Predictions of a model fitted to DFT (not simulated directly):

| Compound | Symmetry | Method | R2SCAN gap with the coupling [eV] |
|---|---|---|---|
| Al2Mg3Na4Se6O2 | P-1 | ML-r2SCAN with spin–orbit coupling | 3.1 |
| Bi2LaO4Br | P4/mmm | ML-r2SCAN with spin–orbit coupling | 1.4 |
| Zr3FeCl15 | R-3c | ML-r2SCAN with spin–orbit coupling | 1.7 |
| Cu3MgYSe4 | P-6 | ML-r2SCAN with spin–orbit coupling | 1.2 |
| AlNbO4 | P2/c | ML-r2SCAN with spin–orbit coupling | 3.7 |
| Pa2KO5Cl | P4/mmm | ML-r2SCAN with spin–orbit coupling | 3.0 |
| C8H12F6N4O6Se2Ca | P-1 | ML-r2SCAN with spin–orbit coupling | 4.4 |
| RhLiK2H6 | P-3m1 | ML-r2SCAN with spin–orbit coupling | 3.4 |
| BaSr(SO3)2 | C2/c | ML-r2SCAN with spin–orbit coupling | 4.9 |
| HfAgScSe4 | Imma | ML-r2SCAN with spin–orbit coupling | 0.5 |
| SnK2Cs2Ge8 | Pmn21 | ML-r2SCAN with spin–orbit coupling | 1.3 |
| AcRbSiTe4 | P21/m | ML-r2SCAN with spin–orbit coupling | 1.3 |
| KTl2SbCl6 | R-3 | ML-r2SCAN with spin–orbit coupling | 3.1 |
| MgK3Na3Cl8 | R-3m | ML-r2SCAN with spin–orbit coupling | 5.8 |
| TlSF | P3m1 | ML-r2SCAN with spin–orbit coupling | 1.5 |
| Tl6SeCl4 | I4mm | ML-r2SCAN with spin–orbit coupling | 1.5 |